# Properties predicted by machine learning for possibly hypothetical materials (not first-principles results)

ML-DFT (r2SCAN) run on Y5TeS5 in C2/m finished: volume = 25 Å³ per atom
ML-DFT (r2SCAN) run on Ba2ZnC6O6N6 in R-3, no. 148 finished: Debye temperature of the mean phonon frequency = 1229 K
ML-r2SCAN+rVV10 with HSE06 band edges run on SnSbO3F in P21/c, no. 14, O-on-F antisite defect (O_F), growth conditions most conducive to defect formation (remark: further charges may be stable) finished: formation energy with Fermi level at valence band top (charge +1) = 0.5 eV
ML-DFT (r2SCAN) run on barium iridium phosphide (Ba3IrP4) in R-3m, no. 166 finished: reflectance (450 nm) = 31 %